Estimates for ideal, clean interfaces

Calculations on Fm-3m Ir2P(111) on C2/c BiVO4(11-1) with ML-predicted r²SCAN+rVV10 (remark: this method failed a lab check: work of separation) yield a work of separation of 1.04 J/m².
With ML-predicted r²SCAN+rVV10, we obtain for Pnma LaYO3(110) on P63/mmc InSe(0001) a work of separation of 0.29 J/m².
Calculations on Pd7Se2(001) on a bismuth(0001) substrate with ML-predicted r²SCAN+rVV10 yield a work of separation of 1.28 J/m².
Calculations on iron platinum (001) on a barium tungstate (112) substrate with ML-predicted r²SCAN+rVV10 (remark: this method failed a lab check: work of separation) yield a work of separation of 0.99 J/m².
Calculations on Ibam Ti6Ge5(010) on P-3m1 CaZn2P2(10-11) with ML-predicted r²SCAN+rVV10 (remark: this method failed a lab check: work of separation) yield a work of separation of 1.16 J/m².
Calculations on LuMg(111) on a Ti3O(0001) substrate with ML-predicted r²SCAN+rVV10 yield a work of separation of 3.14 J/m².
Calculations on Pa-3 PdSb2(111) on Pm-3m ScRh3(111) with ML-predicted r²SCAN+rVV10 yield a work of separation of 2.94 J/m².
With ML-predicted r²SCAN+rVV10, we obtain for nickel disilicide (110) on a Nb5Te4(100) substrate a work of separation of 0.55 J/m².